Predictions of a model fitted to DFT (not first-principles results).

We ran ML-DFT (r2SCAN) on Sn6CrNb2TaGe6 in P4/mmm and found that its cohesive energy is 4.1 eV per atom.

When BaSb2 in P21/c is calculated with ML-r2SCAN+rVV10, the ΔE(VB1–VB2) is 0.07 eV.